Predictions of a model fitted to DFT for real and hypothetical materials

## rhombohedral CaPa2CO4 (space group No. 166)
ML-r²SCAN results
estimated electronic band gap: 1.23 eV

## Cu2Hg2Te3 (space group Fmmm)
ML-optB86b-vdW results
estimated electronic band gap: 0.00 eV

## orthorhombic Y3Ag2Ga9 (space group No. 71)
ML-r²SCAN results
estimated electronic band gap: 0.00 eV

## monoclinic ordered Zn0.75Cd0.25GeO3 (space group No. 4)
ML-r2SCAN+rVV10 results
estimated electronic band gap: 2.51 eV

## monoclinic Ca7LaDy7PaAt7O18 (space group No. 12)
ML-r²SCAN results
remark: 4f levels left out
estimated electronic band gap: 2.49 eV

## monoclinic GeO(SeO4) (space group No. 15)
ML-r²SCAN results
estimated electronic band gap: 2.77 eV

## tetragonal SrAgPoF (space group No. 129)
ML-r²SCAN results
estimated electronic band gap: 1.08 eV

## tetragonal La3HfAsN (space group No. 107)
ML-r2SCAN+rVV10 results
estimated electronic band gap: 0.00 eV